# Machine-learning estimates for real and hypothetical materials (not simulated directly)

ML-r2SCAN run on Y2Ta2WGe4 [P2_1/c, No. 14] finished: ΔEf = -0.58 eV atom⁻¹
ML-r2SCAN+rVV10 run on C8H7KO2S [P21/c] finished: ΔEf = -0.32 eV atom⁻¹
ML-r2SCAN+rVV10 run on LiCr37Te36 [P3, No. 143] finished: ΔEf = -0.37 eV atom⁻¹
ML-r2SCAN+rVV10 run on MgPtSe2 [Immm] finished: ΔEf = -0.80 eV atom⁻¹
ML-r2SCAN+rVV10 run on Sr4AuSe3 [Pmmm, No. 47] finished: ΔEf = -1.87 eV atom⁻¹
ML-r2SCAN+U run on LiBa4MnWSeO12 [P-3m1, No. 164] finished: ΔEf = -2.49 eV atom⁻¹
ML-r2SCAN run on TiNbCdO6 [Pc, No. 7] finished: ΔEf = -2.49 eV atom⁻¹
ML-r2SCAN run on ScCo2Pt [Fmmm, No. 69] finished: ΔEf = -0.50 eV atom⁻¹
ML-r2SCAN run on SrYSc4Ti9Pt9 [Cm] finished: ΔEf = -0.93 eV atom⁻¹
ML-r2SCAN run on Ti4V3Ga12Fe7Co2 [Amm2] finished: ΔEf = -0.28 eV atom⁻¹
ML-r2SCAN+rVV10 run on FrNaCl6 [P2/m] finished: ΔEf = -1.17 eV atom⁻¹
ML-r2SCAN run on Zr6Ir2RuPt3 [Fm-3m] finished: ΔEf = -0.89 eV atom⁻¹
ML-PBEsol run on Yb4As2O [I4/mmm] finished: ΔEf = -1.73 eV atom⁻¹
ML-r2SCAN run on SrZnPd2Ga2 [P-3m1, No. 164] finished: ΔEf = -0.63 eV atom⁻¹
ML-r2SCAN run on Zn4Ge2O7(O3) [Imm2, No. 44] finished: ΔEf = -1.41 eV atom⁻¹
ML-r2SCAN+rVV10 run on Bi2Cu2Te5 [R-3m, No. 166] finished: ΔEf = -0.09 eV atom⁻¹
ML-r2SCAN run on Pr2O2Se [P-3m1] finished: ΔEf = -3.30 eV atom⁻¹
ML-r2SCAN+rVV10 run on SrCaSnTe4 [Pbam] finished: ΔEf = -1.16 eV atom⁻¹
ML-r2SCAN run on Ni3Ru4Mg [P4/mmm, No. 123] finished: ΔEf = 0.09 eV atom⁻¹
ML-r2SCAN+rVV10 run on Hg17H14ClN3O4 [C2/c, No. 15] finished: ΔEf = -0.18 eV atom⁻¹
ML-r2SCAN+U run on Ni5PuO8 [R-3m, No. 166] finished: ΔEf = -1.59 eV atom⁻¹
ML-r2SCAN run on Y3MgSn2 [P4_2/mmc, No. 131] finished: ΔEf = -0.67 eV atom⁻¹
ML-r2SCAN run on Cu11AgSn2Te4 [P4mm, No. 99] finished: ΔEf = -0.02 eV atom⁻¹
ML-r2SCAN+rVV10 run on La6Al3Tl2Bi3P5 [P3m1, No. 156] finished: ΔEf = -1.09 eV atom⁻¹
ML-r2SCANh run on ZrVO3 [R-3] finished: ΔEf = -3.16 eV atom⁻¹
ML-r2SCAN run on La5InSn3 [P6_3/mcm, No. 193] finished: ΔEf = -0.81 eV atom⁻¹
ML-r2SCAN run on Ca4La16Ag3Ir [P2_1/m, No. 11] finished: ΔEf = -0.12 eV atom⁻¹
ML-r2SCAN+rVV10 run on LiRb2VTe3S [Cmc2_1, No. 36] finished: ΔEf = -1.04 eV atom⁻¹
ML-r2SCAN+rVV10 run on Hf4BPN2 [P-62m] finished: ΔEf = -1.53 eV atom⁻¹
ML-r2SCAN+rVV10 run on BiCu4O4 [R3m, No. 160] finished: ΔEf = -0.70 eV atom⁻¹
ML-r2SCAN run on Y3Au8Zn3 [Immm, No. 71] finished: ΔEf = -0.62 eV atom⁻¹
ML-HSE06 run on Ba2PbO4 [I4/mmm, No. 139] finished: ΔEf = -2.02 eV atom⁻¹